Surrogate-model predictions for known or invented materials.

amorphous SiO2/HfO2 with an oxide layer of 75% Sr and 25% Mg
functional: ML-r2SCAN meta-GGA
remark: a learned potential made the glass; this method failed a lab check; the HfO2 is largely crystalline
ΔVt: -1.007 V

a-SiO$_2$/a-HfO$_2$ heterostructure with a ternary oxide interlayer of 75 cation% Zr and 25 cation% Pr
functional: ML-r2SCAN meta-GGA
remark: a learned potential made the glass; this method failed a lab check; the HfO2 is largely crystalline
ΔVt: -0.240 V

amorphous SiO$_2$–HfO$_2$ dielectric stack whose thulium oxide interlayer contains 3.6×10¹⁴ cations per square centimetre
functional: ML-r2SCAN meta-GGA
remark: a learned potential made the glass; this method failed a lab check; the HfO2 is largely crystalline
ΔVt: -0.244 V

a-SiO$_2$/a-HfO$_2$ heterostructure with a ternary oxide interlayer of 50 cation% W and 50 cation% Zr
functional: ML-r2SCAN meta-GGA
remark: a learned potential made the glass; this method failed a lab check; the HfO2 is largely crystalline
ΔVt: -0.150 V